Rough figures, taken from calculations and perturbed at random

crystal & space group & case & theory & transition level above valence band (+1/0) [eV] \\
\hline
monoclinic HfO2 & P21/c & Lu_Hf-Sn_Hf complex & approximate HSE06 & 0.53 \\